Estimates for ideal, clean interfaces

Calculations on the LiC(101) [Immm]/hafnium triselenide (001) [P2_1/m] interface with ML-predicted r2SCAN+rVV10 yield a work of separation (WoS) of 0.4 J/m^2. With ML-predicted r2SCAN+rVV10, we obtain for Pnma IrSi(101) on I-42d CuGaSe2(101) (remark: this method failed a lab check: work of separation) a work of separation (WoS) of 1.3 J/m^2. Calculations on the gold(110) [Fm-3m]/ZnPdF6(12-32) [R-3] interface with ML-predicted r2SCAN+rVV10 (remark: this method failed a lab check: work of separation) yield a work of separation (WoS) of 1.1 J/m^2. Calculations on the VIr3(100) [Pm-3m]/cobalt monoboride (110) [Pnma] interface with ML-predicted r2SCAN+rVV10 yield a work of separation (WoS) of 6 J/m^2. Calculations on Im-3m Na(100) on Pm-3m YZn(111) with ML-predicted r2SCAN+rVV10 yield a work of separation (WoS) of 1.1 J/m^2. Calculations on the interface between zirconium(0001) and tugarinovite-type tungsten dioxide (111) with ML-predicted r2SCAN+rVV10 (remark: this method has passed no lab check, and failed one on pairs that react) yield an interfacial cleavage energy of 3.4 J/m^2. With ML-predicted r2SCAN+rVV10, we obtain for the Na3AgO2(110) [Ibam]/Sr2In2O5(100) [Ima2] interface a work of separation (WoS) of 2 J/m^2. Calculations on the ruthenium(10-10) [P6_3/mmc]/potassium azide (100) [I4/mcm] interface with ML-predicted r2SCAN+rVV10 (remark: this method failed a lab check: work of separation) yield a work of separation (WoS) of 1 J/m^2. With ML-predicted r2SCAN+rVV10, we obtain for the NbIr(100) [P4/mmm]/Y5Si3(10-10) [P6_3/mcm] interface a work of separation (WoS) of 4.4 J/m^2. With ML-predicted r2SCAN+rVV10, we obtain for the titanium monosilicide (110) [Pnma]/thorium mononitride (111) [Fm-3m] interface a work of separation (WoS) of 2.5 J/m^2. With ML-predicted r2SCAN+rVV10, we obtain for the lutetium tantalate (010) [P2/c]/lutetium niobate (010) [C2/c] interface a work of separation (WoS) of 2.1 J/m^2. Calculations on the ScPdSb(110) [F-43m]/CdZnTe2(100) [P-4m2] [zincblende (110)] interface with ML-predicted r2SCAN+rVV10 yield a work of separation (WoS) of 1.6 J/m^2.